crystal, method, remark, n-type barrier height [eV]
"MnAs(10-10)/CdO(100), fit 2", ML-r2SCAN+rVV10 with HSE06 band edges, this method failed a lab check, -0.8
NiAl(110)/PbClF(001), ML-r2SCAN+rVV10 with HSE06 band edges, this method failed a lab check, 1.0
AuSn(0001)/K2PtCl6(111), ML-r2SCAN+rVV10 with HSE06 band edges, this method failed a lab check, 0.5
CoSi2(111)/Ca4P2O(001), ML-r2SCAN+rVV10 with HSE06 band edges, this method failed a lab check, 0.7
LaPd3(110)/BiI3(0001), ML-r2SCAN+rVV10 with HSE06 band edges, this method failed a lab check, 0.1
TiAl3(101)/RbSmO2(0001), ML-r2SCAN+rVV10 with HSE06 band edges, this method failed a lab check; 4f levels left out, 4.2
WC(11-20)/KPrO2(10-14), ML-r2SCAN+rVV10 with HSE06 band edges, this method failed a lab check; 4f levels left out, 1.4
P-62m Pd2Si(0001) on P41212 TeO2(101), ML-r2SCAN+rVV10 with HSE06 band edges, this method failed a lab check, 1.5
Pb(100)/CuScS2(11-20), ML-r2SCAN+rVV10 with HSE06 band edges, this method failed a lab check, 0.7
Ti2AlN(0001)/ZnRh2O4(111), ML-r2SCAN+rVV10 with HSE06 band edges, this method failed a lab check, 0.8
TiSi2(010) (Cmcm)/GaS(0001), ML-r2SCAN+rVV10 with HSE06 band edges, this method failed a lab check, 0.4
VRh3(110)/ZnSiAs2(110), ML-r2SCAN+rVV10 with HSE06 band edges, this method failed a lab check, 1.1